Surrogate-model predictions

PtSn(10-10) with a niobium diantimonide (001) overlayer
functional: estimated r²SCAN+rVV10
work of separation W_sep: 2 J m⁻²

HoTl(100) with a tantalum nitride (10-10) (P-6m2) overlayer
functional: estimated r²SCAN+rVV10
work of separation W_sep: 3.03 J m⁻²

I41/a AgTcO4(112) on P63mc CdSe(11-20)
functional: estimated r²SCAN+rVV10
work of separation W_sep: 0.68 J m⁻²

hafnium(0001)/vanadium monoboride (111) stack
functional: estimated r²SCAN+rVV10
remark: this method has passed no lab check, and failed one on pairs that react
work of separation W_sep: 4.64 J m⁻²

Fd-3m HfMo2(110) on Fm-3m CdF2(110)
functional: estimated r²SCAN+rVV10
remark: this method failed a lab check: work of separation
work of separation W_sep: 3.05 J m⁻²

trinickel silicide (110) with a Cu2SnTe3(010) overlayer
functional: estimated r²SCAN+rVV10
work of separation W_sep: 2.4 J m⁻²

R-3m Ti8C5(01-12) on Fm-3m Ni(111)
functional: estimated r²SCAN+rVV10
work of separation W_sep: 3.91 J m⁻²

Zr3Te(101) with an YPd3(110) overlayer
functional: estimated r²SCAN+rVV10
work of separation W_sep: 3.13 J m⁻²

I4/mcm CuAl2(110) on Fm-3m BaF2(111)
functional: estimated r²SCAN+rVV10
remark: this method failed a lab check: work of separation
work of separation W_sep: 0.61 J m⁻²

tin(IV) fluoride (001) with a bismuth diselenide (100) overlayer
functional: estimated r²SCAN+rVV10
work of separation W_sep: 0.23 J m⁻²

P-1 Nb2Se9(010) on P-3m1 SrZn2As2(10-11)
functional: estimated r²SCAN+rVV10
work of separation W_sep: 0.46 J m⁻²

NaMgAs(101) with a niobium monoboride (010) overlayer
functional: estimated r²SCAN+rVV10
remark: this method failed a lab check: work of separation
work of separation W_sep: 1.64 J m⁻²